ML-r²SCAN predicts that Ga5AgSb6 in Immm, #71 has a plasma frequency of 5.52 eV.
ML-r²SCAN predicts that Co3Sr2Zr in P4/mmm, #123 has a plasma frequency of 2.58 eV.
an ML model of the bands' velocities (r2SCAN, with PBEsol's spin-orbit correction) gives Pd2YGeSi in I4mm, #107 a plasma energy in r2SCAN of 5.23 eV.
ML-r²SCAN predicts that Ga14AgIn in P4/mmm, #123 has a plasma frequency of 8.79 eV.
ML-r²SCAN predicts that CoFeSc2 in P2_1/m, #11 has a plasma frequency of 2.05 eV.
ML-r²SCAN gives AlCo2Hf2 in Immm, #71 a plasma frequency of 3.63 eV.
ML-r²SCAN predicts that Sn12Pt4Ti in P321, #150 has a plasma frequency of 2.64 eV.
ML-r²SCAN predicts that Ni4Co4TaScMg6 in P4/mmm, #123 has a plasma frequency of 2.79 eV.
ML-r²SCAN gives Th6Bi3Te6IrS2 in P4/mmm, #123 a plasma frequency of 3.26 eV.
ML-r²SCAN predicts that Rh5Ag2GeC2 in P4/mbm has a plasma frequency of 3.36 eV.
ML-r²SCAN gives Ni5Ce2P4 in C2/m, #12 a plasma frequency of 2.02 eV.
ML-r²SCAN gives Ag2CuPt in P4mm, #99 a plasma frequency of 6.86 eV.
ML-r²SCAN predicts that Sn2In2YLaGe2 in Pmmm, #47 has a plasma frequency of 6.08 eV.
ML-r²SCAN gives Pd3Mg2Mo3 in Immm, #71 a plasma frequency of 4.31 eV.
ML-r²SCAN predicts that Fe4Si3GeIr4Pd4 in F-43m has a plasma frequency of 3.83 eV.
ML-r²SCAN gives NbAu8Ir2 in C2/m a plasma frequency of 3.45 eV.
ML-r²SCAN predicts that LaIr2SnAs in P4/nmm has a plasma frequency of 3.53 eV.
ML-r²SCAN gives WHf12Si3 in Pmmm, #47 a plasma frequency of 2.57 eV.
ML-r²SCAN predicts that La2MgNi9Ir in P4/mbm has a plasma frequency of 2.53 eV.
ML-r²SCAN gives Cd4Ag9Mg2 in P-3m1, #164 a plasma frequency of 7.53 eV.
ML-r²SCAN predicts that Fe12Ca2As7 in P-6, #174 has a plasma frequency of 1.22 eV.
ML-r²SCAN predicts that Ga7Sr2Ge in P-4m2, #115 has a plasma frequency of 5.09 eV.
ML-r²SCAN gives PbZrO in P21/c a plasma energy in r2SCAN of 4.02 eV.
ML-r²SCAN gives Sc3B2N4 in Immm, #71 a plasma frequency of 3.38 eV.